Estimates from a network trained on simulations (not first-principles results):

Crystal	Space group	Method	Sunlight absorbed by an opaque piece [%]
V$_{2}$Pd$_{6}$Pt	C2/m	ML-r2SCAN	31.7
Si$_{4}$HgSb	Pmmm	ML-r²SCAN+rVV10	51.5
RuRh$_{2}$Pt$_{2}$	Immm	ML-r2SCAN	16.9
La3Ir4Ga4	I-43m	ML-r2SCAN	48.8